Ho2Ga3Ge4 in Cmce
functional: ML-r2SCAN
mean interband ε2 from 800 to 2500 nm: 52.4

K2GeCl6 in Cm
functional: ML-r²SCAN + spin-orbit coupling
r2SCAN gap with the coupling: 2.71 eV

CsNa2Th9Tl6Ga3Te9 in C2/m
functional: ML-r²SCAN+rVV10
Young's modulus: 51 GPa

Mg5SeS4 in P3m1
functional: ML-r2SCAN
size of hydrostatic d: 1.05 pC/N

LiAl2GaSb2Te2 in P-4m2
functional: ML-r²SCAN+rVV10
Young's modulus: 58 GPa

Er6As2P3Se in C2/m
functional: ML-r2SCAN
reflectance (550 nm): 34.0 %

Mg5N in Cm
functional: ML-r2SCAN
mean interband ε2 from 800 to 2500 nm: 48.4

MgMnP4O12 in C2/c
functional: ML-r²SCAN+U
vibrational free energy (298 K): 77 meV/atom